Surrogate-model predictions for real and hypothetical materials (not simulated directly).

At the ML-r2SCAN+rVV10 level, the LaBr₂F(110) surface (I4/m, tetragonal) shows an IP of 7.59 eV.